Estimates from a network trained on simulations for real and hypothetical materials (not simulated directly):

With ML-r²SCAN, we obtain for Li and Mo on each other's sites in Li2Fe2Mo4O15 (P21) (charge: 0) a total energy change on exchanging the positions of two nearby atoms of 2.71 eV. With ML-r²SCAN, quasi-harmonic to first order, we obtain for SrO3 (Aea2) an average linear CTE at room temperature (r2SCAN) of 15.1 ×10⁻⁶ K⁻¹. Calculations on Be6SnNb2O12 (P-1) with ML-r²SCAN, quasi-harmonic to first order yield an average linear CTE at room temperature (r2SCAN) of 4.9 ×10⁻⁶ K⁻¹. With ML-r²SCAN, we obtain for Tm6RuZn5 (Cmmm) a plasma frequency ω_p of 3.46 eV. With ML-r²SCAN, we obtain for the neutral v_Se defect in Y5ZnSe4 (I4/m) (Se-rich) a formation energy E_f of 4.81 eV. With ML-r²SCAN, we obtain for BaIn2Si3O4Fe4 (Cmc21) a ΔH_f of -1.19 eV/atom. Calculations on Te vacancy in Cu4ZrTe4 (I-42m) (in the growth that favours it most) with ML-r²SCAN with HSE06 band edges (remark: further charges may be stable) yield a defect formation enthalpy with the Fermi energy at midgap of 3.23 eV. Calculations on BaAg2SnS4 (P3121) with ML-r²SCAN+rVV10 yield an estimated E_g of 1.25 eV. With ML-r²SCAN, we obtain for Pd3In8Zn (Pm-3m) a plasma frequency ω_p of 6.62 eV. With ML-DD-RSH-CAM, we obtain for P on Si's site in Bi2Si2O7 (C2/m) (remark: further charges may be stable) a charge-state transition level (+/0) referenced to the VBM of 3.83 eV. With ML-r²SCAN, we obtain for the neutral v_As defect in Fe3As (I-4) (As-rich) a formation energy E_f of 1.76 eV. With ML-r²SCAN with hybrid band edges, we obtain for a-Lu0.8Ti0.2O0.97N0.42 on gallium nitride (remark: a learned potential made the glass; this method failed a lab check) a conduction band offset (barrier for electrons) of 0.92 eV. With ML-r²SCAN, we obtain for a (11-1)-oriented surface of EuCaB5O10 (P21/c) an IP of 6.47 eV. With ML-r²SCAN, we obtain for the (10-10) surface of Si3S8 (R-3) an adsorption energy of CO calculated with the r²SCAN functional of -0.26 eV. With ML-r²SCAN, we obtain for ZnAl3SiN5 (Cm) a shear elastic modulus of 128 GPa. With ML-r²SCAN, we obtain for the (0001) surface of Sc4AgAl3 (R-3m) a work function Φ of 3.41 eV.